| formula | space group | theory | result |
|---|---|---|---|
| TiAl$_{3}$/β-Ga$_{2}$O$_{3}$(001) contact | - | ML-DFT-r2SCAN | areal energy density of the interface -1.94 J/m2 |
| La2SbSe5 | Pbam | ML-r2SCAN+rVV10 | estimated band gap 0.00 eV |
| gold in nickel at 550 K | - | ML-DFT-r2SCAN | ΔG$_{seg}$ at grain boundaries -0.61 eV |
| Ba$_{2}$Ga$_{3}$Ni | #69 | ML-DFT-r2SCAN | heat of formation -0.38 eV atom⁻¹ |